# Estimates from a network trained on simulations for known or invented materials

When the SrZr0.5Ti0.5O3/NaTa0.25Nb0.75O3 heterojunction, strained to NaNbO3 (001) is calculated with an ML model of a dielectric-dependent hybrid + SOC (remark: this method failed a lab check), the hole barrier from the first layer into the second is 0.0 eV.
We ran ML-r2SCAN+rVV10 on amorphous MoBH (atomic ratio Mo:B:H = 57:18:25, 2.374 g/cc) (remark: a learned potential made the glass) and found that its formation energy is 0.2 eV/atom.
When amorphous Nb44B32Si24 oxide is calculated with ML-r2SCAN+rVV10 (remark: a learned potential made the glass), the formation energy is -2.8 eV/atom.
We ran ML-HSE06 hybrid DFT on AlV4GaO8 (C2/c) and found that its predicted band gap is 1.6 eV.
When amorphous Al19Hf9.9Si7.7O63.5 is calculated with ML-r2SCAN+rVV10 (remark: a learned potential made the glass), the Young's modulus is 129 GPa.
We ran ML-HSE06 hybrid DFT on N at the O position in TiZr3O8 (I-42m) (remark: further charges may be stable) and found that its transition level above valence band (+1/0) is 2.0 eV.
When amorphous B49S34Se17 is calculated with ML-r2SCAN with HSE06's shift (remark: a learned potential made the glass; this method failed a lab check), the predicted Tauc gap is 2.8 eV.
We ran ML-r2SCAN meta-GGA on YAg4C3N3O (Cmce) and found that its bulk modulus is 64 GPa.
When Tc-doped Co at 900 K is calculated with ML-r2SCAN meta-GGA, the free energy of segregation to grain boundaries is -0.2 eV.
We ran ML-r2SCAN+rVV10 on amorphous W11.3Nb9.6La6.7Si1.5O70.9 (remark: a learned potential made the glass) and found that its Young's modulus is 46 GPa.
When Cs/Am site exchange in AmCs5O6 (C2/m) (charge: 0) is calculated with ML-r2SCAN meta-GGA, the energy to exchange two nearby atoms is 3.8 eV.
We ran ML-r2SCAN meta-GGA on ThPH (P-62m) and found that its formation energy is -1.2 eV per atom.
When the In0.875Ga0.125As0.875Sb0.125/GaSb heterojunction, strained to InP0.625Sb0.375 (001) is calculated with ML-HSE06 + SOC (remark: this method failed a lab check), the electron barrier from the first layer into the second is 0.9 eV.
We ran ML-r2SCAN meta-GGA on a dilute W solute in Cu (Fm-3m) and found that its heat of solution from its element is 2.6 eV.
We ran an ML model of a dielectric-dependent hybrid + SOC on the β-Al0.75In0.5Ga0.75O3/β-Al0.75In0.25GaO3 heterojunction, strained to β-Ga2O3 (010) (remark: this method failed a lab check) and found that its hole barrier from the first layer into the second is 0.0 eV.
When Fe2CaSi2 (I4/mmm) is calculated with ML-r2SCAN meta-GGA (remark: without LO-TO splitting), the highest zone-center phonon frequency is 371 cm⁻¹.